# Neural-network predictions for real and hypothetical materials (not simulated directly)

non-crystalline 66.7La2O3·13.5Ta2O5·19.8HfO2 / ML-r²SCAN with HSE06's shift (remark: a learned potential made the glass; this method failed a lab check) / estimated band gap energy by the Tauc method 5.07 eV
non-crystalline Bi43Ge37As20 / ML-r²SCAN with HSE06's shift (remark: a learned potential made the glass; this method failed a lab check) / estimated band gap energy by the Tauc method 0.48 eV
non-crystalline Si0.87Ca0.13O1.36N0.34 / ML-r²SCAN with HSE06's shift (remark: a learned potential made the glass; this method failed a lab check) / estimated band gap energy by the Tauc method 5.79 eV
amorphous Si35Te35Mo19Al11 oxide / ML-r²SCAN with HSE06's shift (remark: a learned potential made the glass; this method failed a lab check) / estimated band gap energy by the Tauc method 3.81 eV